Surrogate-model predictions

Q: What does estimated r2SCAN give for Si-site I with an adjacent Si vacancy in the +1 charge state in SiC (3C)?
A: The kinetic barrier to long-range diffusion is 5.76 eV.

Q: What does ML-estimated r2SCAN give for Lu on interstitial sites in the +3 charge state in quartz-type GeO2?
A: The kinetic barrier to long-range diffusion is 0.97 eV.

Task: estimate the estimated r2SCAN result for the +2 state of the C_O-V_O pair in polar orthorhombic HfO2.
Answer: migration barrier 1.49 eV

Q: What does surrogate r2SCAN give for Be in interstitial configuration, q = +2 in zinc-blende ZnTe?
A: The long-range migration barrier is 0.57 eV.